Machine-learning estimates, not calculations

fcc Au (110)/hexagonal Ti (10-11); ML-r2SCAN+rVV10; work of separation per unit area 4.1 J/m^2
hexagonal Mg (10-11)/fcc Pt (111); ML-r2SCAN+rVV10; work of separation per unit area 3.9 J/m^2
triclinic Fe$_3$Al$_2$Si$_3$ (001)/rock-salt LuN (100); ML-r2SCAN+rVV10; work of separation per unit area 2.1 J/m^2
Pm-3m FeNi3(111) on C2/c SnNb2O6(100); ML-r2SCAN+rVV10 (remark: this method failed a lab check: work of separation); work of separation per unit area 1.1 J/m^2
rhombohedral BaGeF$_6$ (10-10)/tetragonal TeO$_2$ (110); ML-r2SCAN+rVV10; work of separation per unit area 0.4 J/m^2
P21/c LaTaO4(001) on R-3c LaAlO3(10-14); ML-r2SCAN+rVV10; work of separation per unit area 1.8 J/m^2
Fd-3m LuIr2(111) on Pm-3m HoTl(111); ML-r2SCAN+rVV10; work of separation per unit area 4.1 J/m^2
Zn(0001) on CaSnO3(001) (orthorhombic perovskite structure); ML-r2SCAN+rVV10 (remark: this method failed a lab check: a work of adhesion's change between two substrates); interface separation energy 1 J/m^2
cubic SrTl (110)/cubic Mg$_3$NF$_3$ (100); ML-r2SCAN+rVV10 (remark: this method failed a lab check: work of separation); work of separation per unit area 0.6 J/m^2
tetragonal YSi$_2$ (103)/cubic PbTe (111); ML-r2SCAN+rVV10 (remark: this method failed a lab check: work of separation); work of separation per unit area 0.5 J/m^2
hexagonal PdTe (0001)/rhombohedral Bi$_3$Se$_4$ (0001); ML-r2SCAN+rVV10; work of separation per unit area 0.7 J/m^2
cubic ScPtSb (110)/cubic RbCaF$_3$ (110); ML-r2SCAN+rVV10; work of separation per unit area 1.3 J/m^2
orthorhombic PdGe (101)/orthorhombic Pt$_2$Ge$_3$ (001); ML-r2SCAN+rVV10; work of separation per unit area 2.3 J/m^2
rock-salt LiI (100)/cubic PtP$_2$ (100); ML-r2SCAN+rVV10; work of separation per unit area 0.6 J/m^2
orthorhombic FeB (001)/orthorhombic SrRuO$_3$ (010); ML-r2SCAN+rVV10; work of separation per unit area 3.5 J/m^2
Nb (110) in contact with LiGaO$_2$ (010); ML-r2SCAN+rVV10 (remark: this method failed a lab check: a work of adhesion's change between two substrates); interface separation energy 2.5 J/m^2
Fe (110) in contact with NbO (110); ML-r2SCAN+rVV10 (remark: this method has passed no lab check, and failed one on pairs that react); interface separation energy 3.5 J/m^2
hexagonal ZrNi$_3$ (0001)/hexagonal Ru (0001); ML-r2SCAN+rVV10; work of separation per unit area 5.2 J/m^2
Fm-3m Ca(100) on P42/nmc HfO2(001); ML-r2SCAN+rVV10 (remark: this method failed a lab check: work of separation); work of separation per unit area 1.4 J/m^2
cubic TiRu (111)/hexagonal NbN (10-10); ML-r2SCAN+rVV10; work of separation per unit area 3.4 J/m^2
Fm-3m SrO(100) on Fm-3m BaF2(111); ML-r2SCAN+rVV10; work of separation per unit area 0.6 J/m^2
tetragonal V$_5$Si$_3$ (100)/tetragonal TaAs (001); ML-r2SCAN+rVV10; work of separation per unit area 5.8 J/m^2
rhombohedral Ni$_3$C (01-12)/tetragonal Hf$_2$Si (211); ML-r2SCAN+rVV10; work of separation per unit area 4.4 J/m^2
fcc Ni (110)/D022 NbGa$_3$ (112); ML-r2SCAN+rVV10; work of separation per unit area 4.1 J/m^2